Predictions of a model fitted to DFT (not first-principles results).

AlGaN$_{2}$(10$\bar{1}$0) contacted by Zr$_{5}$Si$_{3}$ | ML-r2SCAN | interface energy E$_{int}$: 0.75 J/m²
BeAg2Sn5Te4PSe3 in P4mm | ML-r2SCAN+rVV10 | rigidity modulus: 21.6 GPa